Predictions of a model fitted to DFT for known or invented materials (not simulated directly)

We ran ML-r2SCAN+rVV10 with HSE06 band edges on single-layer SnO on a PtTe2 electrode (remark: this method failed a lab check) and found that its n-SBH is 2.05 eV.
When single-layer ZrS3 on a Rh(111) electrode is calculated with ML-r2SCAN+rVV10 with HSE06 band edges (remark: this method failed a lab check), the n-SBH is 0.34 eV.
When single-layer MoS2 on a VN(100) electrode is calculated with ML-r2SCAN+rVV10 with HSE06 band edges (remark: this method failed a lab check), the n-SBH is 0.22 eV.
When single-layer HfSe2 on a Ti(10-11) electrode is calculated with ML-r2SCAN+rVV10 with HSE06 band edges (remark: this method failed a lab check), the n-SBH is 0.30 eV.